The (10-14) surface of NdCrS3 in R-3 was studied in ML-r2SCAN+rVV10 (remark: 4f levels left out), where its VBM depth below vacuum equals 5.5 eV. Within ML-r2SCAN+rVV10, Ag3 K1 Na2 P2(0001) surface in R-3m is found to have a VBM depth below vacuum of 2.7 eV. Within ML-r2SCAN, Hf1 O2(001) surface in Pmmn is found to have a VBM depth below vacuum of 7.9 eV. The (100) surface of Hf3N4 in Pnma was studied in ML-r2SCAN+rVV10, where its VBM depth below vacuum equals 5.7 eV.